{"formula": "cubic Al16Mg6Ru7", "sg": "Fm-3m", "xc": "ML-r2SCAN", "reflectivity for light of wavelength 550 nm [%]": 52.3}
{"formula": "hexagonal NbNiSc", "sg": "P-62m", "xc": "ML-r2SCAN", "energy of formation including the spin-orbit interaction [eV atom⁻¹]": -0.20}
{"formula": "SrZrV2O8", "sg": "P-3m1", "case": "(0001) surface, from the bulk band edges", "xc": "ML-r2SCAN", "conduction band minimum below the vacuum level [eV]": 2.62}
{"formula": "trigonal AlPd4Zn", "sg": "P3m1", "xc": "ML-r2SCAN", "cohesive energy per atom [eV atom⁻¹]": 4.21}